1. a-SiO$_2$/(Be,Eu)O$_x$/a-HfO$_2$ (Be:Eu = 75:25 in the interlayer): ML-DFT-r2SCAN (remark: a learned potential made the glass; this method failed a lab check; the HfO2 is largely crystalline) threshold voltage shift -0.06 V
2. amorphous SiO2/HfO2 with an oxide layer of 50% Ta and 50% Tm: ML-DFT-r2SCAN (remark: a learned potential made the glass; this method failed a lab check; the HfO2 is largely crystalline) threshold voltage shift -0.08 V
3. a-SiO$_2$/(Ga,Gd)O$_x$/a-HfO$_2$ (Ga:Gd = 50:50 in the interlayer): ML-DFT-r2SCAN (remark: a learned potential made the glass; this method failed a lab check; the HfO2 is largely crystalline) threshold voltage shift -0.21 V
4. a-SiO$_2$/(V,B)O$_x$/a-HfO$_2$ (V:B = 75:25 in the interlayer): ML-DFT-r2SCAN (remark: a learned potential made the glass; this method failed a lab check; the HfO2 is largely crystalline) threshold voltage shift -0.21 V
5. amorphous SiO2/HfO2 with an oxide layer of 75% Na and 25% U: ML-DFT-r2SCAN (remark: a learned potential made the glass; this method failed a lab check; the HfO2 is largely crystalline) threshold voltage shift -1.17 V
6. a-SiO$_2$/(Nb,U)O$_x$/a-HfO$_2$ (Nb:U = 75:25 in the interlayer): ML-DFT-r2SCAN (remark: a learned potential made the glass; this method failed a lab check; the HfO2 is largely crystalline) threshold voltage shift -0.26 V
7. a-SiO$_2$/(Ti,Nb)O$_x$/a-HfO$_2$ (Ti:Nb = 75:25 in the interlayer): ML-DFT-r2SCAN (remark: a learned potential made the glass; this method failed a lab check; the HfO2 is largely crystalline) threshold voltage shift -0.12 V
8. a-SiO$_2$/(Al,V)O$_x$/a-HfO$_2$ (Al:V = 50:50 in the interlayer): ML-DFT-r2SCAN (remark: a learned potential made the glass; this method failed a lab check; the HfO2 is largely crystalline) threshold voltage shift 0.03 V